rhombohedral Sb(0001)/cubic Mg2Sn(110) junction by ML-r2SCAN+rVV10 (remark: this method failed a lab check) → work of separation 0.6 J/m²
trigonal MgI2(01-11)/rhombohedral NaHoS2(10-14) junction, lattice match 2 by ML-r2SCAN+rVV10 (remark: this method failed a lab check) → work of separation 0.5 J/m²
C2/m BiS2(10-1) on C2/m Ga2O3(100) by ML-r2SCAN+rVV10 (remark: this method failed a lab check) → work of separation 0.5 J/m²
trigonal CaMg2As2(0001)/tetragonal MoO2(001) junction by ML-r2SCAN+rVV10 (remark: this method failed a lab check) → work of separation 1.6 J/m²